{"compound": "MgZrCo2Pd", "space_group": "Immm", "method": "ML-r2SCAN", "bulk modulus B [GPa]": 124}
{"compound": "Ti4IrAu3", "space_group": "P4mm", "method": "ML-r2SCAN", "bulk modulus B [GPa]": 167}
{"compound": "YTaV2B2O12", "space_group": "C2/c, #15", "method": "ML-r2SCAN", "bulk modulus B [GPa]": 137}
{"compound": "ordered Cd0.2Zn0.8Se0.8S0.2", "space_group": "R3m, #160", "method": "ML-r2SCAN+rVV10", "bulk modulus B [GPa]": 67}
{"compound": "Ba2AgAl7", "space_group": "P4mm, #99", "method": "ML-r2SCAN", "bulk modulus B [GPa]": 56}
{"compound": "Sc4Co2Ag", "space_group": "R-3m", "method": "ML-r2SCAN", "bulk modulus B [GPa]": 82}
{"compound": "RhNi2Zn", "space_group": "P4/mmm, #123", "method": "ML-r2SCAN", "bulk modulus B [GPa]": 200}
{"compound": "Na32Cu7GaO32", "space_group": "P1, #1", "method": "ML-r2SCAN+U", "bulk modulus B [GPa]": 53}